Calculated results with some random noise added

With approximate HSE06, we obtain for Zr on Hf's site next to interstitial F in monoclinic HfO2 in P21/c (remark: Zr_Hf–F_i(+1) can rearrange into a lower defect; the host may rearrange around Zr_Hf–F_i(0); Zr_Hf–F_i can rearrange into a lower defect) a (+/0) level relative to the valence band maximum of 0.52 eV.